Machine-learning estimates (not simulated directly).

With ML-r2SCAN, we obtain for Ba2Ga2Sn3Ir2 [P2_1/c] a shear modulus of 30.5 GPa.

Calculations on Sr2InO3I [P4/nmm] with ML-r²SCAN+rVV10 yield a formation energy of -2.46 eV per atom.